Surrogate-model predictions

formula; space group; case; method; remark; result
4H-SiC; -; nearest-neighbor pair of a F atom at an interstitial site and a Mg atom occupying a Si site; estimated HSE06; -; binding energy, neutral complex from neutral partners 3.21 eV
α-Al2O3; -; Nb-on-Al substitution in the first coordination shell of the Fe interstitial; surrogate HSE06; shallow levels aren't counted; transition level above valence band (0/-1) 6.9 eV
polar orthorhombic HfO2; -; C_O-I_O pair; ML-estimated HSE06; -; binding energy (positive if they attract) (C_O(+4) + I_O(+1) → C_O–I_O(+5)) 0.19 eV
monoclinic ZrO2; P21/c; complex of one Y atom in place of a host Zr atom and Na at a site normally held by Zr at nearest-neighbour separation; surrogate HSE06; -; binding energy (positive if they attract) (Fermi level at mid-gap) -0.46 eV